Estimates, from a fitted model

Columns: ML-estimated volume per atom V₀ [Å³]; ML-estimated formation enthalpy [eV/atom]
Rb2UCl4O4 is 25.1, -2.1
UHo₂O₆ is 13.50, -3.8
K3PuP2Se4S4 is 28.1, -1.1
LaNb₂.₇₇O₁₂Pa₀.₂₃Sr₃ is 14.00, -3.3
KCoUO₄F is 14.85, -2.7
H₄Np is 9.73, -0.39
Fe₂NiUO₆ is 11.47, -2.2
Cl₆K₂U is 29.9, -2.2
UAgGe is 20.8, -0.32
K₂US₃ is 28.0, -1.7
Rb₂BaTh₂Mo₆O₂₄ is 15.89, -2.6
KU₂B₁₀S₂₄ is 21.9, -0.73
Ce₂Th₂SeBr₃N₃ is 22.6, -2.2
ThUSO₇ is 14.46, -2.9
BaUSe₂S₈ is 25.8, -0.9
RbNpB₅O₁₂Cl is 13.89, -2.6